Please note that all values here are machine-learned estimates of the indicated method's results, not actual calculations or measurements. Some random noise has been added.

For a complex of a silicon dopant on a nitrogen site and a chlorine dopant on a nitrogen site in c-BN, the surrogate DFT-HSE06 pair binding energy (energy cost of separating the pair) for neutral defects is 3.7 eV.
The surrogate DFT-r2SCAN data give the segregation energy (dopant energy at the best interface site minus that inside the semiconductor) for Ge at a site normally held by Si at the interface of silicon(110) with an overlayer of niobium diboride (remark: an idealized interface) as 0.10 eV.
We consider a defect pair of a Ti interstitial and a S interstitial in bixbyite In₂O₃, for which the surrogate DFT-HSE06 binding energy for neutral defects (positive = bound) is 3.4 eV.
Here the E_bind for neutral defects (positive if bound) for Cd on Si's site next to interstitial Al in zinc-blende SiGe (F-43m, an ordered alloy) is given by surrogate DFT-HSE06 as 1.81 eV.
For a system consisting of one Bi atom in place of a host Si atom at the plane of contact between Pd3P (relaxed from COD 1539070) and SiGe(100) (remark: an idealized interface), the surrogate DFT-r2SCAN interface segregation energy (lowest-energy interface site minus semiconductor bulk site) is -1.4 eV.
Going by surrogate DFT-HSE06, the pair binding energy (neutral charge states, negative if unbound) for the Ti_W substitutional defect directly beside the Sb-on-Se substitution in monolayer tungsten diselenide should be 0.67 eV.
The value we adopt for the surrogate r2SCAN+rVV10 relaxed work of separation (cost per unit area of detaching the film, with the impurity on the more favourable face) of Ta-terminated ditantalum nitride (0001) (ε-Fe2N structure) covered first with H at an areal density of 3.3 nm^-2 and then with indium(101) (remark: this method has passed no lab check, and failed one on pairs that react) is 2.5 J/m2.
Method: surrogate DFT-HSE06; property: neutral-interstitial binding energy; structure: the C interstitial bound to a monovacancy with two C substituted in its first shell in diamond cubic silicon; value: 3.1 eV.
For reference, the surrogate DFT-HSE06 trap binding energy (last interstitial only, all species neutral, positive if trapped) for Si containing interstitial Li attached to a complex of one vacancy and two Zn on adjoining lattice sites is about 1.5 eV.
The value we adopt for the surrogate r2SCAN+rVV10 work of separation after relaxation of the antimony(0001)/ditungsten boride (101) (CuAl2 structure) interface after the addition of an amount of F equivalent to 2.00 ML (remark: this method has passed no lab check, and failed one on pairs that react) is 0.3 J/m2.
The solute segregation energy (energy with the dopant at its preferred interface site less that with it in the semiconductor) that surrogate DFT-r2SCAN assigns to substitutional P on the Si site at the plane of contact between titanium aluminide and SiGe(110) (remark: an idealized interface) is -1.3 eV.
Within surrogate DFT-HSE06, the binding energy (positive if they attract) (between neutral defects) for Se on Si's site next to Zr on Si's site in diamond cubic Si (Fd-3m) comes to 1.4 eV.
Based on surrogate DFT-r2SCAN, the interface segregation energy (lowest-energy interface site minus semiconductor bulk site) for substitutional Se at the interface that silicon(111) forms with strontium (remark: an idealized interface) is estimated at -2.34 eV.
The surrogate DFT-HSE06 functional places the binding energy of the complex (neutral defects, energy released on pairing) for S at the N position paired with an interstitial O atom (S_N–O_i) in c-boron nitride at 3.62 eV.
Checked the surrogate DFT-HSE06 binding energy of the complex for neutral pair from neutral constituents (energy cost of separating the pair) for Al on Ge's site next to P on O's site in alpha-quartz GeO2 (P3121) and got 1.3 eV.
